compound	space group	system	method	r²SCAN adsorption energy of OH [eV]
TlV4Nb4Te4	No. 8	(001) surface	ML-r2SCAN meta-GGA	0.21